ML estimates for possibly hypothetical materials (not simulated directly)

We ran ML-r²SCAN+rVV10 with HSE06 band edges on monolayer TiS3 on Cu(100) (remark: this method failed a lab check) and found that its n-type barrier height is 0.20 eV. We ran ML-r²SCAN+rVV10 with HSE06 band edges on monolayer BiOI on Ir(111) (remark: this method failed a lab check) and found that its n-type barrier height is -0.29 eV. When the vanadium nitride (100)/1L-ZrNCl junction is calculated with ML-r²SCAN+rVV10 with HSE06 band edges (remark: this method failed a lab check), the n-type barrier height is 0.09 eV. We ran ML-r²SCAN+rVV10 with HSE06 band edges on the zinc(0001)/1L-MoSe2 junction (remark: this method failed a lab check) and found that its n-type barrier height is 0.57 eV. When monolayer MoSe2 on Pd(110) is calculated with ML-r²SCAN+rVV10 with HSE06 band edges (remark: this method failed a lab check), the n-type barrier height is 0.97 eV. We ran ML-r²SCAN+rVV10 with HSE06 band edges on the niobium diselenide/1L-TiS3 junction (remark: this method failed a lab check) and found that its n-type barrier height is 0.85 eV. When monolayer WS2 on NiSi2(111) is calculated with ML-r²SCAN+rVV10 with HSE06 band edges (remark: this method failed a lab check), the n-type barrier height is 0.75 eV. When the tin(101)/1L-BiOBr junction is calculated with ML-r²SCAN+rVV10 with HSE06 band edges (remark: this method failed a lab check), the n-type barrier height is -0.35 eV. When the lead(111)/1L-SnS2 junction is calculated with ML-r²SCAN+rVV10 with HSE06 band edges (remark: this method failed a lab check), the n-type barrier height is 0.16 eV. We ran ML-r²SCAN+rVV10 with HSE06 band edges on the zinc(0001)/1L-HfS2 junction (remark: this method failed a lab check) and found that its n-type barrier height is 0.27 eV. We ran ML-r²SCAN+rVV10 with HSE06 band edges on monolayer α-In2Se3 (tetrahedral In down) on Bi(0001) (remark: this method failed a lab check) and found that its n-type barrier height is 0.32 eV. We ran ML-r²SCAN+rVV10 with HSE06 band edges on the ruthenium aluminide (110)/1L-SnSe2 junction (remark: this method failed a lab check) and found that its n-type barrier height is 0.35 eV.